Estimates from a network trained on simulations for materials that may not exist (not simulated directly):

According to ML-r2SCAN+rVV10, amorphous Lu43Ta29Ti22Ge6 oxide (remark: a learned potential made the glass) has a formation energy E_f of -3.35 eV per atom.
According to ML-r2SCAN, amorphous FeBC (atomic ratio Fe:B:C = 72:16:12) (remark: a learned potential made the glass) has a formation energy E_f of 0.12 eV per atom.